Estimated by a model fitted to DFT

Compound; Symmetry; System; Functional; Migration barrier [eV]
gallium nitride; P63mc; diffusion of Ga-site Na via Ga vacancies, wurtzite, 5- charge state; estimated DFT-r2SCAN; 2.19
beryllium oxide; P63mc; interstitial S diffusion, wurtzite, neutral charge state; estimated DFT-r2SCAN; 1.47
gallium phosphide; F-43m; interstitial As diffusion, zinc-blende, 3+ charge state; estimated DFT-HSE06; 1.54
SiC; F-43m; In migration by the vacancy mechanism, 3C, on C's site, paired with a vacancy of C, charge -1; surrogate DFT-HSE06; 5.35
alumina; R-3c; interstitial Mo diffusion, corundum, 1+ charge state; ML-DFT-HSE06; 2.89
GaSb; F-43m; W migration by the vacancy mechanism, zinc-blende, on Ga's site, paired with a vacancy of Ga, charge 0; ML-DFT-HSE06; 2.16
cadmium telluride; F-43m; interstitial Pd diffusion, zinc-blende, 2+ charge state; ML-estimated DFT-HSE06; 0.7
TiO2; I41/amd; Cr migration by the interstitial mechanism, anatase, charge +2; ML-predicted DFT-HSE06; 1.1
ZrO2; P21/c; Y migration by the interstitial mechanism, monoclinic, charge +3; surrogate DFT-HSE06; 2.28
yttrium oxyfluoride; R-3m; interstitial S diffusion, rhombohedral, 2- charge state; ML-estimated DFT-r2SCAN; 1.55
zinc telluride; F-43m; interstitial N diffusion, zinc-blende, 3- charge state; ML-DFT-HSE06; 1.36
cobalt disilicide; Fm-3m; diffusion of Si-site Pd via Si vacancies, fluorite-type; ML-DFT-r2SCAN; 1.9
calcium fluoride; Fm-3m; diffusion of Ca-site As via Ca vacancies, fluorite-type, 1+ charge state; estimated DFT-HSE06; 2.3
yttrium oxide; Ia-3; interstitial S diffusion, bixbyite, 2- charge state; ML-DFT-r2SCAN; 1.73
gallium oxide; C2/m; interstitial Fe diffusion, β-phase, 4+ charge state; ML-DFT-r2SCAN; 0.74
silicon nitride; P63/m; diffusion of N-site C via N vacancies, β-phase, 2+ charge state; ML-predicted DFT-r2SCAN; 3.96
IGZO; P2/m; interstitial B diffusion, ordered crystalline, 1- charge state; ML-predicted DFT-HSE06; 1.52
boron nitride; P63/mmc; interstitial Se diffusion, hexagonal, 2- charge state; ML-estimated DFT-r2SCAN; 0.58
hafnium oxide; P21/c; diffusion of O-site Te via O vacancies, monoclinic, neutral charge state; ML-predicted DFT-r2SCAN; 3.24
cuprous oxide; Pn-3m; interstitial Ni diffusion, cuprite, 2+ charge state; ML-DFT-r2SCAN; 0.75
germanium; Fd-3m; diffusion of Ge-site Mn via Ge vacancies, diamond-cubic, 1+ charge state; estimated DFT-r2SCAN; 0.98
aluminum; Fm-3m; diffusion of Al-site Cu via Al vacancies, fcc; ML-predicted DFT-r2SCAN; 0.77
MoS2; P63/mmc; P migration by the interstitial mechanism, bulk 2H, charge -1; estimated DFT-r2SCAN; 0.96
lanthanum aluminate; R-3c; interstitial As diffusion, rhombohedral, 3+ charge state; surrogate DFT-r2SCAN; 1.85